Within ML-r²SCAN+U, FeTi2(SbO4)3 [No. 82] is found to have a mean electron mass of 0.96 m_e. CsRhAs2O7 [P-1] was studied in ML-r2SCAN meta-GGA, where its mean electron mass equals 1.63 m_e. Within ML-r2SCAN meta-GGA, Rb6Ni2SnS8 [No. 115] is found to have a mean electron mass of 7.0 m_e. CdPdSiO5 [Cmcm] was studied in ML-r2SCAN meta-GGA, where its mean electron mass equals 1.09 m_e. Within ML-r²SCAN+rVV10, CdAlSbS [No. 36] is found to have a mean electron mass of 0.164 m_e. Within ML-r2SCAN meta-GGA, RbBi(SeO4)2 [No. 147] is found to have a mean electron mass of 0.76 m_e. Tl4WO5 [I4] was studied in ML-r2SCAN meta-GGA, where its mean electron mass equals 0.71 m_e. Within ML-r2SCAN meta-GGA, Ca3OTe2 [No. 15] is found to have a mean electron mass of 0.65 m_e. K3Ce2PuTe6 [No. 12] was studied in ML-r²SCAN+rVV10, where its mean electron mass equals 31 m_e. LiEuO2 [P63/mmc] was studied in ML-r2SCAN meta-GGA, where its mean electron mass equals 9.2 m_e. La2Pd2S5 [C2/m] was studied in ML-r²SCAN+rVV10, where its mean electron mass equals 0.54 m_e. Within ML-r²SCAN+rVV10, TlCu2PSe3 [No. 198] is found to have a mean electron mass of 1.27 m_e. C4H6HgO8S2 [P21/c] was studied in ML-r²SCAN+rVV10, where its mean electron mass equals 2.15 m_e. Rb2CdZn2O4 [C2/m] was studied in ML-r2SCAN meta-GGA, where its mean electron mass equals 0.33 m_e. Mn11Co4Pb4W2O38 [I212121] was studied in ML-r²SCAN+U, where its mean electron mass equals 1.82 m_e. Within ML-r2SCAN meta-GGA, KTmP4O12 [No. 14] is found to have a mean electron mass of 0.53 m_e.